a-HfSiO4/crystalline Ta3NbC4 interface by ML-r²SCAN (remark: a learned potential made the glass; this method failed a lab check) => WF_eff 4.32 eV
a-ZrO2/crystalline CuZn interface by ML-r²SCAN (remark: a learned potential made the glass; this method failed a lab check) => WF_eff 4.05 eV
a-HfO2/crystalline Au3Cu interface by ML-r²SCAN (remark: a learned potential made the glass; this method failed a lab check) => WF_eff 4.88 eV
a-Al2O3/Y3Pt interface by ML-r²SCAN (remark: a learned potential made the glass; this method failed a lab check) => WF_eff 3.38 eV